According to ML-r2SCAN with HSE06 band edges, a Ca5Ge3 contact to β-Ga2O3 (100) (remark: this method failed a lab check) has a barrier height Φ_Bn of 0.1 eV.
According to ML-r2SCAN with HSE06 band edges, a Hf2Cu contact to 3C-SiC (110) (remark: this method failed a lab check) has a barrier height Φ_Bn of 0.4 eV.
At the ML-r2SCAN with HSE06 band edges level, a HfMo2 contact to InP (001) (remark: this method failed a lab check) shows a barrier height Φ_Bn of 0.3 eV.
According to ML-r2SCAN with HSE06 band edges, TiCu2Al on AlGaAs2(001) (remark: this method failed a lab check) has a barrier height Φ_Bn of 0.7 eV.
According to ML-r2SCAN with HSE06 band edges, a Mo contact to H-terminated diamond (111) (remark: this method failed a lab check) has a barrier height Φ_Bn of 4.5 eV.
According to ML-r2SCAN with HSE06 band edges, a Nb2AlC contact to Ge (001) (remark: this method failed a lab check) has a barrier height Φ_Bn of 0.4 eV.
At the ML-r2SCAN with HSE06 band edges level, a TaC contact to AlGaN2 (0001) (remark: this method failed a lab check) shows a barrier height Φ_Bn of 2.0 eV.
At the ML-r2SCAN with HSE06 band edges level, a Ba contact to GaN (0001) (remark: this method failed a lab check) shows a barrier height Φ_Bn of 0.2 eV.
According to ML-r2SCAN with HSE06 band edges, GdB2 on AlGaN2(0001) (remark: this method failed a lab check; 4f levels left out) has a barrier height Φ_Bn of 1.0 eV.
According to ML-r2SCAN with HSE06 band edges, a MgCu2 contact to BP (001) (remark: this method failed a lab check) has a barrier height Φ_Bn of 1.0 eV.
According to ML-r2SCAN with HSE06 band edges, WB on GaSb(001) (remark: this method failed a lab check) has a barrier height Φ_Bn of 0.4 eV.
According to ML-r2SCAN with HSE06 band edges, a ScNi2Ga contact to AlAs (110) (remark: this method failed a lab check) has a barrier height Φ_Bn of 0.6 eV.
At the ML-r2SCAN with HSE06 band edges level, a Nb2Se contact to diamond (111) (remark: this method failed a lab check) shows a barrier height Φ_Bn of 3.9 eV.
According to ML-r2SCAN with HSE06 band edges, Rh2P on diamond(111) (remark: this method failed a lab check) has a barrier height Φ_Bn of 4.3 eV.
According to ML-r2SCAN with HSE06 band edges, a Nb3Ge contact to InAlAs2 (110) (remark: this method failed a lab check) has a barrier height Φ_Bn of 0.5 eV.
At the ML-r2SCAN with HSE06 band edges level, a BaGe6 contact to Si (111), with Te segregated at the interface (remark: this method failed a lab check) shows a barrier height Φ_Bn of 0.5 eV.
At the ML-r2SCAN with HSE06 band edges level, La3Se4 on Ge(111) (remark: this method failed a lab check) shows a barrier height Φ_Bn of 0.3 eV.
According to ML-r2SCAN with HSE06 band edges, an YB12 contact to Si (111) (remark: this method failed a lab check) has a barrier height Φ_Bn of 0.5 eV.
According to ML-r2SCAN with HSE06 band edges, an YIr contact to AlGaN2 (10-10) (remark: this method failed a lab check) has a barrier height Φ_Bn of 1.8 eV.
According to ML-r2SCAN with HSE06 band edges, a LaIr2 contact to diamond (111) (remark: this method failed a lab check) has a barrier height Φ_Bn of 4.0 eV.
According to ML-r2SCAN with HSE06 band edges, a Hf2Si contact to InAs (001) (remark: this method failed a lab check) has a barrier height Φ_Bn of -0.4 eV.
According to ML-r2SCAN with HSE06 band edges, TiRe on N-terminated diamond(110) (remark: this method failed a lab check) has a barrier height Φ_Bn of 2.8 eV.
At the ML-r2SCAN with HSE06 band edges level, an AuGa2 contact to ZnO (000-1) (remark: this method failed a lab check) shows a barrier height Φ_Bn of 0.0 eV.
At the ML-r2SCAN with HSE06 band edges level, a Sc3CoC4 contact to CdSe (0001) (remark: this method failed a lab check) shows a barrier height Φ_Bn of -0.5 eV.